Surrogate-model predictions

[estimated HSE06] 4H-SiC, complex of Ga substituting for C and a Se atom occupying a Si site (remark: shallow levels aren't counted): position of the 0/-1 level above the VBM = 2.71 eV
[estimated HSE06] polar orthorhombic HfO2 (space group Pca21), N_O-Sc_Hf pair (remark: shallow levels aren't counted): energy of the +4/+3 transition above the valence band top = 1.22 eV
[ML-predicted HSE06] theta-Al2O3, Al on O's site next to a vacancy of Al (remark: shallow levels aren't counted): transition level above valence band (0/-2) = 4.39 eV
[ML-estimated HSE06] alpha-quartz SiO2 (space group P3221), vacancy left by a missing Si atom as a nearest neighbour of the B-on-Si substitution (remark: shallow levels aren't counted): energy of the -2/-3 transition above the valence band top = 5.16 eV
[estimated HSE06] monoclinic ZrO2, complex of substitutional Li on the Zr sublattice and Sr at a Zr site (remark: shallow levels aren't counted): -3/-5 ionization level above the VBM = 2.55 eV